These calculated values have been blurred a little, so none is exact

{"formula": "monoclinic hafnium oxide", "case": "N_O–Lu_Hf complex", "xc": "approximate HSE06", "remark": "the host may rearrange around Lu_Hf–N_O(+5); Lu_Hf–N_O(+5) may not be converged; N_O(+5) may not be converged", "association energy for Lu_Hf⁰ + N_O⁵⁺ -> (Lu_Hf–N_O)⁵⁺ (energy released on pairing) [eV]": 1.28}